YCu5Ag7 [Imm2] by ML-DFT-r2SCAN => B0 111 GPa
Mn₂RaSb₂ [I4/mmm] by ML-r²SCAN+rVV10 => B0 42.2 GPa
IrPTe [Pca21] by ML-DFT-r2SCAN => B0 162 GPa
TiHgO₃ [P1̄] by ML-DFT-r2SCAN => B0 74 GPa